Surrogate-model predictions

[ML-estimated HSE06] monoclinic HfO2 (P21/c), Nb occupying one Hf site immediately neighbouring Nb on the Hf sublattice: fixed-charge binding energy for Nb_Hf(0) + Nb_Hf(0) → Nb_Hf–Nb_Hf(0) = 0.13 eV
[ML-HSE06] monoclinic ZrO2 (P21/c), F substituting for O as a nearest neighbour of S at a site normally held by O: charge-neutral pair binding energy = 0.32 eV
[ML-estimated hybrid DFT (HSE06)] diamond cubic silicon, interstitial vanadium neighboring a substitutional platinum atom: E_b for E_F at the VBM (positive = bound) = 0.41 eV
[surrogate hybrid DFT (HSE06)] 3C-SiC (F-43m), copper interstitial next to the vanadium interstitial: E_bind (positive = bound) for (Cuᵢ–vanadiumᵢ) (q = +2) formed from Cuᵢ (q = +1) + vanadiumᵢ (q = +1) = 0.39 eV